About these data: all values are estimated by a machine-learned model of the named method and are neither calculated nor measured. Some random noise has been added.

Turning to Ag(111) on ZrN(001) with a sheet density of 8.6e14 hydrogen atoms per cm² trapped beneath the film (remark: this method has passed no lab check, and failed one on pairs that react), the ML-estimated r2SCAN+rVV10 relaxed work of separation amounts to about 1.6 J/m2.
Our ML-estimated r2SCAN+rVV10 estimate of the relaxed separation energy per unit area for RuAl(110) on YOF(0001) with chlorine at 0.50 monolayer coverage between them (remark: this method failed a lab check: a work of adhesion's change between two substrates) is 0.47 J/m2.
Turning to arsenic occupying one Si site where Y3Si5 (AlB2 type with ordered vacancies) meets SiGe(001) (remark: an idealized interface), the ML-estimated r²SCAN dopant segregation energy amounts to -1.30 eV.
Using ML-estimated r²SCAN, we find that the dopant segregation energy (best interface site relative to the semiconductor interior, negative if the interface is preferred) for one silver atom in an interstitial position located at the SiGe(110)/AuGa boundary (remark: an idealized interface) is -2.6 eV.
The segregation energy per dopant atom for beryllium occupying one Ge site in the interfacial region of Er3Si5/Ge(110) (remark: an idealized interface), according to ML-estimated r²SCAN, is -1.0 eV.
This section concerns the Au(001)/MgGa2O4(001) interface with 11.6 boron atoms per square nanometre (remark: this method failed a lab check: a work of adhesion's change between two substrates), whose relaxed separation work in ML-estimated r2SCAN+rVV10 is about 1.1 J/m2.
According to ML-estimated HSE, the E_bind for neutral defects (energy released on pairing) for a vacancy of C next to Au on Si's site in 3C-SiC (F-43m) equals 5.32 eV.
For Ag(111) on W2C(101) with hydrogen at an areal density of 8.2 nm^-2 between them (remark: not checked against measurements), the ML-estimated r²SCAN work of separation is 1.26 J/m2.
For a system consisting of β-gallia-type Ga2O3(010) coated with Cu(111), with 1.1e15 oxygen atoms per square centimetre at the boundary (remark: this method failed a lab check: a work of adhesion's change between two substrates), the ML-estimated r2SCAN+rVV10 relaxed adhesion energy (work per area to split the interface, minimized over which surface keeps the impurity) is 1.4 J/m2.
